Estimated by a model fitted to DFT

Mo (110)/NbO (110) interface by ML-r2SCAN+rVV10 (remark: this method has passed no lab check, and failed one on pairs that react) → work of separation 3.6 J/m²
tetragonal FePd (001)/C49 ZrSi2 (021) by ML-r2SCAN+rVV10 → work of separation 3.8 J/m²
tetragonal V3B2 (201)/AlB2-type ThNi2 (10-10) by ML-r2SCAN+rVV10 → work of separation 4.8 J/m²
P63/mmc Ti2GaC(0001) on Cmcm DyCl3(010) by ML-r2SCAN+rVV10 (remark: this method failed a lab check: work of separation) → work of separation 1.6 J/m²
P4/nmm LiOH(001) on R3m GeTe(11-20) by ML-r2SCAN+rVV10 → work of separation 0.2 J/m²
cubic ZrMo2 (100)/hexagonal AuSn (0001) by ML-r2SCAN+rVV10 → work of separation 3.6 J/m²
orthorhombic Bi2TeO6 (010)/stannite Ag2ZnSnS4 (001) by ML-r2SCAN+rVV10 → work of separation 0.6 J/m²
orthorhombic NbB (010)/cubic AuZn (100) by ML-r2SCAN+rVV10 → work of separation 4.5 J/m²